These calculated values have been blurred a little, so none is exact

alpha-aluminum oxide, complex formed by a La atom occupying an Al lattice site and a missing O atom / approximate DFT-HSE06 / binding energy for La_{Al}^× + v_{O}^•• ⇌ (La_{Al}–v_{O})^•• (energy released on pairing): 2.52 eV
diamond cubic silicon [Fd-3m, No. 227], complex formed by a substitutional Bi atom and a substitutional Sb atom / approximate DFT-HSE06 / (2+/+) level relative to the valence band maximum: 0.28 eV
monoclinic HfO2 [P21/c], Sr on Hf's site next to a vacancy of O / approximate DFT-HSE06 / binding energy for n-type limit, E_F = E_c (energy released on pairing): -0.16 eV